Compound, Symmetry, Case, Method, Result
Be3Hf2Si2Te11, P21, temperature: 300, ML-r2SCAN+rVV10, "κL (avg., isotopically pure, 300 K, r2SCAN-BTE) 3.10 W/m·K"
C9H20Cl2N2I5Pt, P-1, -, ML-r2SCAN+rVV10, average electron effective mass 2.68 m_e